Neural-network predictions for materials that may not exist:

crystal  symmetry  case  method  result
cesium lithium indium iodide (CsLi2InI6)  R3, #146  -  ML-DFT (r2SCAN)  energy offset of the second conduction band from the first 2.8 eV
BaFe2 intermetallic  Imma, #74  -  ML-DFT (r2SCAN)  E 31 GPa
Zr3Al intermetallic  Pmmn, #59  -  ML-DFT (r2SCAN)  avg. Im ε_inter for λ from 800 to 2500 nm 46
potassium nickel antimonide (K2NiSb2)  Cmcm, #63  temp. 300 K  ML-r²SCAN+rVV10  cutoff frequency for 50% of the phonon heat transport 28 cm⁻¹